# ML estimates (not simulated directly)

With ML-HSE06 hybrid DFT, we obtain for trigonal MnBaGeF6 (P3) an optical permittivity ε$_{opt}$ of 2.6.

With ML-r2SCAN meta-GGA, we obtain for Na$_8$SnGe$_7$O$_{12}$ (R3) an optical permittivity ε$_{opt}$ of 4.4.

With ML-HSE06 hybrid DFT, we obtain for Fe2AlCrO6 (Pna21) an optical permittivity ε$_{opt}$ of 4.7.

With ML-HSE06 hybrid DFT, we obtain for YTa$_3$Nb$_2$P$_8$O$_{34}$ (P$\bar{1}$) an optical permittivity ε$_{opt}$ of 3.0.

With ML-r2SCAN meta-GGA, we obtain for Be$_2$Al$_{10}$Cd$_3$S$_{20}$ (P2$_1$/m) an ε$_{elec}$ from r2SCAN of 5.3.

Calculations on AlGaAsN (P212121) with ML-r2SCAN meta-GGA yield an ε$_{elec}$ from r2SCAN of 7.8.

With ML-r2SCAN+U and HSE06, we obtain for Ba2BiFeO6 (Fm-3m) an optical permittivity ε$_{opt}$ of 5.7.

With ML-r2SCAN and HSE06, we obtain for Ba3ScTaF13 (I4mm) an optical permittivity ε$_{opt}$ of 2.3.

Calculations on InSnAsO$_6$ (P312) with ML-r2SCAN meta-GGA yield an ε$_{elec}$ from r2SCAN of 4.0.

Calculations on PdSi$_{23}$O$_{48}$ (C2) with ML-r2SCAN meta-GGA yield an optical permittivity ε$_{opt}$ of 2.6.

Calculations on Ag$_3$As$_2$O$_7$ (Pnma) with ML-PBEsol+U yield an optical permittivity ε$_{opt}$ of 6.4.

With ML-HSE06 hybrid DFT, we obtain for BaCoF$_4$ (Cmc2$_1$) an optical permittivity ε$_{opt}$ of 2.4.

With ML-r2SCAN and HSE06, we obtain for double perovskite Sr$_2$InOsO$_6$ an optical permittivity ε$_{opt}$ of 4.6.

With ML-r2SCAN meta-GGA, we obtain for CaAl$_5$O$_7$F$_3$ (Cmc2$_1$) an optical permittivity ε$_{opt}$ of 2.5.

Calculations on LiInO$_2$ (R$\bar{3}$m) with ML-r2SCAN meta-GGA yield an optical permittivity ε$_{opt}$ of 3.8.

Calculations on BaW$_2$O$_6$ (Cmcm) with ML-r2SCAN meta-GGA yield an optical permittivity ε$_{opt}$ of 8.